{"compound": "Mg3 Ni1 Rh2 Sn3", "space_group": "P4₂/mmc, tetragonal", "method": "ML-r²SCAN", "bulk elastic modulus [GPa]": 101}
{"compound": "C₁₃H₁₅Nb₃O₃", "space_group": "Cc, monoclinic", "method": "ML-r2SCAN+rVV10", "CBM effective mass [mₑ]": 9.4}
{"compound": "Hf2 Mn7", "space_group": "C2/m, monoclinic", "system": "(11-4) facet", "method": "ML-r²SCAN", "surface energy γ [J m⁻²]": 2.04}
{"compound": "Ba3 Ge4 P6", "space_group": "P2₁/m, monoclinic", "system": "temperature: 300", "method": "ML-r2SCAN+rVV10", "κ_L (avg., isotopically pure, 300 K, r2SCAN-BTE) [W/mK]": 1.11}
{"compound": "Cs2 Pd9 Pt4 Rh2 Te30", "space_group": "P-31m, trigonal", "method": "ML-r²SCAN", "shear modulus [GPa]": 20.8}
{"compound": "Cu₂ZnSiS₄ (copper zinc silicon sulfide)", "space_group": "Cmcm, orthorhombic", "system": "Cu(Zn) center", "method": "ML-HSE", "remark": "further charges may be stable", "(0/1-) charge transition level above the VBM [eV]": 0.26}
{"compound": "amorphous Ti0.9Sn0.1O2 on GaN", "method": "ML-r2SCAN with hybrid band edges", "remark": "a learned potential made the glass; this method failed a lab check", "conduction band offset (Ti₀.₉Sn₀.₁O₂ relative to GaN) [eV]": 0.52}
{"compound": "Bi4 Cl3 I1 O4", "space_group": "P4mm, tetragonal", "system": "Cl(Bi) center, in the growth that favours it most", "method": "ML-r2SCAN with HSE06 band edges", "remark": "further charges may be stable", "defect formation energy E^f for a mid-gap Fermi level [eV]": 2.92}
{"compound": "Ba1 Ga2 Ge1 Te5", "space_group": "Pm, monoclinic", "method": "ML-HSE", "total (electronic + ionic) dielectric constant": 16.3}
{"compound": "Sc3 Se6 Y1", "space_group": "R3, rhombohedral", "system": "(0001) facet", "method": "ML-r²SCAN", "surface energy γ [J m⁻²]": 0.36}
{"compound": "Ag5 B12 Zn2", "space_group": "P2₁/m, monoclinic", "method": "ML-HSE", "estimated E_g [eV]": 0.00}
{"compound": "Ag5 Au10 Sn21", "space_group": "P4/nmm, tetragonal", "method": "ML-r²SCAN", "bulk elastic modulus [GPa]": 73}